These calculated values have been blurred a little, so none is exact

According to approximate HSE06, the Al_Zr-C_O pair in monoclinic ZrO2 has a +3/+2 thermodynamic level (from VBM) of 3.14 eV. At the approximate HSE06 level, Sn on the Zn sublattice with a vacancy on the O sublattice as its nearest neighbour in wurtzite ZnO (space group P63mc) shows an energy released by the reaction Sn_Zn(+2) + v_O(0) → Sn_Zn–v_O(+2) of 1.08 eV. At the approximate HSE06 level, F on O's site next to Nb on Ti's site in anatase (TiO2) shows a pair binding energy for a Fermi level at the host's own trapped hole's level of -0.29 eV. At the approximate HSE06 level, a single Ga atom replacing Si and one Al atom in place of a host Si atom on neighbouring sites in alpha-quartz SiO2 shows a fixed-charge binding energy for Al_Si(-1) + Ga_Si(0) → Al_Si–Ga_Si(-1) of 0.18 eV. At the approximate HSE06 level, B on Si's site next to interstitial H in 3C-SiC shows a pair binding energy (B_Si(-1) + H_i(+1) → B_Si–H_i(0)) of 2.08 eV. At the approximate r2SCAN level, diffusing Sn interstitials carrying total charge +4 in InGaZnO4 (space group P2/m) (ordered crystalline) (remark: In r2SCAN a form with the displaced host atom further from the guest, or the host further rearranged, lies up to 0.9 eV below the lowest compact form) shows a migration barrier (along [0 1 0]) of 1.3 eV. According to approximate HSE06, interstitial La atoms, q = +3 in CdTe (space group F-43m) (zinc-blende) (remark: The lowest form's or the saddle's largest moves, in the smaller cell and then in HSE06, add up to over 0.8 Å, so HSE06's value is less sure) has a migration barrier (in all three dimensions) of 1.37 eV. According to approximate r2SCAN, As migration by the interstitial mechanism in WSe2 (space group P63/mmc) (bulk 2H, charge +1, unpaired electrons: 2) (remark: r2SCAN's barrier changed by -0.17 eV from the smaller supercell to the larger, so it may not be converged in the cell's size) has a rate-limiting migration barrier (within the (0 0 1) plane) of 0.46 eV. At the approximate r2SCAN level, Cl atom at an interstitial site in the +1 charge state in tetragonal SrTiO3 shows a hopping barrier for long-range diffusion (in all three dimensions) of 2.39 eV. According to approximate HSE06, In replacing a Si atom beside substitutional Au on the Si sublattice in silicon has a complex binding energy, Au_Si(-1) + In_Si(-1) → Au_Si–In_Si(-2) of 0.61 eV. According to approximate HSE06, the S_Ge substitutional defect in the first coordination shell of an extra F atom between lattice sites in germanium has a binding energy for S_Ge(0) + F_i(-1) → S_Ge–F_i(-1) of 0.88 eV. According to approximate HSE06, a V_As vacancy beside beryllium in place of one gallium atom in zinc-blende GaAs (remark: v_As can rearrange into a lower defect) has a binding energy (positive if they attract) (Be_Ga(-1) + v_As(+3) → Be_Ga–v_As(+2)) of 0.84 eV. At the approximate HSE06 level, S replacing a C atom beside Mg at a C site in cubic diamond (C) shows a transition level for +1/0 relative to the VBM of 1.1 eV. At the approximate HSE06 level, a complex of a S_O substitution and yttrium in place of one hafnium atom in monoclinic HfO2 (space group P21/c) (remark: S_O–Y_Hf(+7) may not be converged; the host may rearrange around S_O–Y_Hf(+5); S_O–Y_Hf(+5) may not be converged; a level of S_O–Y_Hf may be missing) shows a transition level above valence band (+7/+5) of 0.69 eV. According to approximate HSE06, substitutional Al on the Zn sublattice paired with substitutional Cl on the Se sublattice in zinc-blende ZnSe (space group F-43m) (remark: the host may rearrange around Al_Zn–Cl_Se(0)) has a distance of the +2/0 level below the conduction band of -0.06 eV. At the approximate r2SCAN level, N-site S with an adjacent N vacancy in ZrN (space group Fm-3m) (rock-salt) shows a migration energy (in all three dimensions) of 4.16 eV.